ML estimates (not simulated directly):

[ML-r2SCAN] In3MgZn4 (R-3m, #166): R at λ = 550 nm = 86 %
[ML-r2SCAN+rVV10] RbAcY2VS6 (Cm, #8): predicted volume deformation potential of the minimum direct band gap = 2.1 eV